## Ba6AuN2(021) slab [C2/m]
ML-DFT-r2SCAN results
surface energy per unit area: 0.27 J/m^2

## hexagonal ruthenium (10-10) on top of trigonal magnesium chloride (0001)
ML-r2SCAN+rVV10 results
remark: this method failed a lab check
ideal work of separation: 0.39 J/m^2

## LuIrPt2Si [P4mm]
ML-DFT-r2SCAN results
mean linear CTE at 300 K: 7.9 ppm/°C

## ordered Mg0.5Cd0.5SnAs2 [I-4], Se_As
ML-DFT-HSE06 results
remark: further charges may be stable
(−1/0) charge transition level above the VBM: 1.06 eV

## LaNiInRuO6 [C2]
ML-r2SCAN+U results
compression modulus: 157 GPa

## MnPdTe [Pnma]
ML-DFT-PBEsol results
modulus of rigidity (G): 24.8 GPa

## La3ScSb4 [P2/c]
ML-r2SCAN+rVV10 results
compression modulus: 60 GPa

## huntite-type NdFe3(BO3)4, at a temperature of 300 K
ML-r2SCAN+U results
κL (isotopically pure): 3.9 W/m-K

## Na2LiInAs2 [Cmce], K_i, growth conditions giving the lowest defect formation energy
ML-r2SCAN+rVV10 with HSE06 band edges results
remark: further charges may be stable
defect formation enthalpy with the Fermi energy at midgap: 1.80 eV

## La7Ta16N32(10-1) slab [Cm]
ML-DFT-r2SCAN results
r2SCAN-calculated hydrogen adsorption energy ΔE_H: -0.67 eV

## NiRhCuSn [F-43m], single Ni ↔ Rh site swap, charge: 0
ML-DFT-r2SCAN results
energy cost of swapping two nearby atoms: -0.04 eV

## Ga0.125Al0.875As/Ga0.9375In0.0625As, pseudomorphic on AlAs(001)
ML-HSE06 with spin–orbit coupling results
remark: this method failed a lab check
conduction-band edge of In0.0625Ga0.9375As above that of Al0.875Ga0.125As: -0.27 eV